{"compound": "B2Zr3C5(100) surface", "space_group": "#65", "method": "an ML model of the study of adsorption in HSE06+D4 (starting from r2SCAN's structures)", "energy of adsorption of oxygen from D4-corrected HSE06 [eV]": -0.96}
{"compound": "ZnIn10Si3 (zinc indium silicide)", "space_group": "#221", "method": "ML-DFT-r2SCAN", "αV/3 at 300 K [10⁻⁶/K]": 19.7}